Sb(0001)/Ti2N(111) (anti-rutile type); ML-r²SCAN+rVV10; interfacial spacing d: 2.24 Å
rhombohedral Li4Cu2AlSr (R-3m); ML-DFT-r2SCAN; CIELAB lightness L*: 88.8
monoclinic Zn4Pd2Y3 (C2/m); ML-DFT-r2SCAN; Poisson ratio (ν): 0.368
InGaAs (25% In)–InGaAs (12.5% In) heterointerface on InAs(001); ML-HSE06+SOC; predicted band gap Eg of In0.125Ga0.875As: 0.291 eV
hexagonal MnNd4OS6 (P63mc); ML-DFT-r2SCAN; equivalent Debye temperature for the first phonon frequency moment: 357 K
tetragonal Ag4ScCr (P4/mmm); ML-DFT-r2SCAN (remark: probably metallic, and in good metals electrons carry most of the heat); theoretical minimum κL: 0.670 W/m·K
Y4Bi3Sb3Te11Se4 (Pnma); ML-r²SCAN+rVV10; longitudinal speed of sound: 3.01 km s⁻¹
orthorhombic AgSbTeS (Pnma); ML-r²SCAN shifted to the HSE06 gap; c-axis refractive index at 589 nm: 4.57